Neural-network predictions for materials that may not exist:

crystal & space group & functional & predicted minimum direct band gap [eV] \\
\hline
ScSeAs & F-43m, #216 & ML-HSE06 & 1.10 \\